Rough figures, taken from calculations and perturbed at random.

The entry for the junction between the In₀.₅Ga₀.₅P layer and the underlying (001)-oriented GaAs records the approximate HSE06 hybrid DFT valence band offset (In0.5Ga0.5P less GaAs) as -0.29 eV.
For carbon occupying Ge or Si lattice sites at the interface of Si₀.₅Ge₀.₅ on (111)-oriented silicon (1.95×10¹⁴ per cm²) (remark: the alloy is an ordered stand-in), the approximate HSE06 hybrid DFT energy relative to the main interface site (in place of Si, in the interior of Si) is about 0.10 eV.
Our approximate r2SCAN meta-GGA estimate of the segregation energy at the deepest site for indium in ruthenium at 400 K is -0.92 eV.
Here the migration barrier (in all three dimensions) for Cl migration by the interstitial mechanism in GaN (P63mc, wurtzite, charge +1) is given by approximate r2SCAN meta-GGA as 1.4 eV.
Result for a pair made of a titanium-on-hafnium substitution and a vacant oxygen site (TiHf–VO) in zircon-type hafnium(IV) silicate, approximate PBE0 level, transition level above valence band (-1/-2): 6.69 eV.
With approximate HSE06 hybrid DFT, the migration barrier (in all three dimensions) for carbon-vacancy-assisted migration of carbon-site indium in diamond-cubic carbon (Fd3̄m, no. 227, 1+ charge state) (remark: At the highest saddle the closed shell isn't the lowest electronic state) is about 11.34 eV.
The table lists the approximate r2SCAN meta-GGA upper bound on the migration barrier (in all three dimensions) for Mnᵢ diffusion in rutile titanium(IV) oxide (P4₂/mnm, no. 136, 3+ charge state, unpaired electrons: 4) as about 1.06 eV.
Question: For Fm-3m DyH2(111) on C2/c YNbO4(22-1) (remark: this method failed a lab check: a barrier's change between two metals on one substrate; 4f levels left out), what is the hole barrier in approximate r2SCAN+rVV10 with HSE06 band edges? Answer: about 4.82 eV.
Entry for selenium occupying Ge or Si lattice sites at the interface of Si₀.₅Ge₀.₅ on (001)-oriented silicon (1.69×10¹⁴ per cm²) (remark: the alloy is an ordered stand-in): approximate HSE06 hybrid DFT partition energy (inside Si0.5Ge0.5 less inside Si) = 0.03 eV.
If you need the binding energy (positive if they attract) (Ga_Si(-1) + Ga_Si(-1) + 2 h⁺ → Ga_Si–Ga_Si(0)) for a pair made of a gallium-on-silicon substitution and a gallium-on-silicon substitution (GaSi–GaSi) in zinc-blende Si₀.₅Ge₀.₅ (F4̄3m, no. 216, an ordered alloy), approximate HSE06 hybrid DFT gives about -0.22 eV.
What does approximate r2SCAN meta-GGA give for the free energy of segregation to grain boundaries of nickel in rhodium at 450 K? -0.2 eV.
